At the ML-DFT-HSE06 level, N on O's site in CaAs2O6 in P-31m (remark: further charges may be stable) shows an acceptor level (−/0) above Ev of 3.14 eV. At the ML-DFT-HSE06 level, a Ca_Si center in CaO5Si2 in No. 55 (remark: further charges may be stable) shows an acceptor level (−/0) above Ev of 1.25 eV. At the ML-r²SCAN+rVV10 with HSE06 band edges level, a Be_Si center in As4Be2SiSn in No. 82 (remark: further charges may be stable) shows an acceptor level (−/0) above Ev of 0.04 eV. At the ML-r²SCAN with HSE06 band edges level, a W_i center in La2O6W in No. 142 (remark: further charges may be stable) shows an acceptor level (−/0) above Ev of 4.05 eV. At the ML-r²SCAN with HSE06 band edges level, an Al_Ge center in germanium in No. 194 (remark: further charges may be stable) shows an acceptor level (−/0) above Ev of 0.03 eV. At the ML-DFT-HSE06 level, a Cr_Rb center in B2NbO6Rb in No. 7 (remark: further charges may be stable) shows an acceptor level (−/0) above Ev of 4.37 eV. At the ML-DD-RSH-CAM level, a V_P center in chalcopyrite BeGeP2 (remark: further charges may be stable) shows an acceptor level (−/0) above Ev of 1.15 eV. At the ML-DFT-HSE06 level, Na on W's site in NaNdW2O8 in I-4 (remark: further charges may be stable; 4f levels left out) shows an acceptor level (−/0) above Ev of 2.20 eV. At the ML-r²SCAN with HSE06 band edges level, a V_O center in Cl4K2O2Os in No. 139 (remark: further charges may be stable) shows an acceptor level (−/0) above Ev of 2.79 eV. According to ML-r²SCAN with HSE06 band edges, a C_N center in CoN4TaZn3 in No. 2 (remark: further charges may be stable) has an acceptor level (−/0) above Ev of 0.27 eV. At the ML-r²SCAN+rVV10 with HSE06 band edges level, a N_Se center in CsSe3Sn in No. 2 (remark: further charges may be stable) shows an acceptor level (−/0) above Ev of 1.49 eV. At the ML-r²SCAN with HSE06 band edges level, a V_O center in HNiO2Tl in No. 52 (remark: further charges may be stable) shows an acceptor level (−/0) above Ev of 1.94 eV. At the ML-r²SCAN with HSE06 band edges level, As on S's site in NaBa3SiS3 in I-43m (remark: further charges may be stable) shows an acceptor level (−/0) above Ev of 0.86 eV. At the ML-DFT-HSE06 level, a Sb_Sn center in dizinc stannate in No. 65 (remark: further charges may be stable) shows an acceptor level (−/0) above Ev of 2.84 eV. According to ML-DFT-HSE06, a N_Te center in KNaTe in No. 62 (remark: further charges may be stable) has an acceptor level (−/0) above Ev of 2.30 eV. According to ML-r²SCAN with HSE06 band edges, a Co_Zn center in As2CaZn2 in No. 164 (remark: further charges may be stable) has an acceptor level (−/0) above Ev of 0.56 eV. According to ML-r²SCAN+rVV10 with HSE06 band edges, C on O's site in Sn(IO3)4 in P-1 (remark: further charges may be stable) has an acceptor level (−/0) above Ev of 2.94 eV. At the ML-r²SCAN with HSE06 band edges level, a Nd_K center in H4K2Sr in No. 139 (remark: further charges may be stable; 4f levels left out) shows an acceptor level (−/0) above Ev of 4.33 eV. At the ML-r²SCAN with HSE06 band edges level, a V_Ca center in CaF5Ga in No. 20 (remark: further charges may be stable) shows an acceptor level (−/0) above Ev of 2.14 eV. According to ML-r²SCAN+rVV10 with HSE06 band edges, an O_Se center in Nb2Se9 in No. 2 (remark: further charges may be stable) has an acceptor level (−/0) above Ev of 0.87 eV. According to ML-DFT-HSE06, an Al_Si center in Be2P4SiSn in No. 82 (remark: further charges may be stable) has an acceptor level (−/0) above Ev of 0.05 eV. At the ML-r²SCAN with HSE06 band edges level, a S_Sb center in half-Heusler RhSbZr (remark: further charges may be stable) shows an acceptor level (−/0) above Ev of 1.45 eV. At the ML-r²SCAN with HSE06 band edges level, a V_Ag center in Ag4AsGa2KS6 in No. 4 (remark: further charges may be stable) shows an acceptor level (−/0) above Ev of 0.13 eV. At the ML-r²SCAN with HSE06 band edges level, Se vacancy in GeGaSe in P21 (remark: further charges may be stable) shows an acceptor level (−/0) above Ev of 0.84 eV. According to ML-DD-RSH-CAM, a Te_Zn center in ordered Cd0.75Zn0.25Te in No. 215 (remark: further charges may be stable) has an acceptor level (−/0) above Ev of 1.56 eV. At the ML-DFT-HSE06 level, N on S's site in Sc3BiS6 in R-3m (remark: further charges may be stable) shows an acceptor level (−/0) above Ev of 0.06 eV. At the ML-r²SCAN+rVV10 with HSE06 band edges level, a N_Sb center in aluminium antimonide in No. 186 (remark: further charges may be stable) shows an acceptor level (−/0) above Ev of 1.28 eV. At the ML-DD-RSH-CAM level, a Hf_Ra center in HfO3Ra in No. 221 (remark: further charges may be stable) shows an acceptor level (−/0) above Ev of 5.79 eV. According to ML-r²SCAN+rVV10 with HSE06 band edges, Ge on S's site in Y2Se2S in C2/m (remark: further charges may be stable) has an acceptor level (−/0) above Ev of 1.45 eV. According to ML-DFT-HSE06, a Li_Ca center in PbCl2-type calcium difluoride (remark: further charges may be stable) has an acceptor level (−/0) above Ev of 1.13 eV. At the ML-DD-RSH-CAM level, N on Zn's site in Zn2AlPN4 in I-4 (remark: further charges may be stable) shows an acceptor level (−/0) above Ev of 3.02 eV. According to ML-DFT-HSE06, N on O's site in MnCO3 in R-3c (remark: further charges may be stable) has an acceptor level (−/0) above Ev of 2.32 eV.